Estimated by a model fitted to DFT

Calculations on B atom at an interstitial site carrying total charge -1 in ZnO (wurtzite) with surrogate r2SCAN yield a rate-limiting migration barrier of 1.32 eV.